* P₇Te₁₀ (space group R32): ML-r2SCAN meta-GGA predicted dE_g/d ln V 1.09 eV
* Ba₂YGaO₅ (space group P2₁/c): ML-r2SCAN+U predicted dE_g/d ln V -5.04 eV
* gadolinium oxyselenide (Gd₂O₂Se) (space group P3̄m1): ML-r2SCAN meta-GGA predicted dE_g/d ln V -2.31 eV
* LaAl₃HF₁₃ (space group Cmce): ML-r2SCAN meta-GGA predicted dE_g/d ln V -5.67 eV
* RbMgAg2WO2F11 (space group C2/c): ML-r2SCAN meta-GGA predicted dE_g/d ln V 0.37 eV
* RbRh₃Cr₂S₈(SH)₆ (space group R3̄m): ML-r2SCAN meta-GGA predicted dE_g/d ln V 1.20 eV
* Cd₃Te₂Se (space group P3₂): ML-r2SCAN+rVV10 predicted dE_g/d ln V -2.30 eV
* Ba₅Lu₃Mg₂Ag₃S₁₃ (space group P1̄): ML-r2SCAN meta-GGA predicted dE_g/d ln V 2.46 eV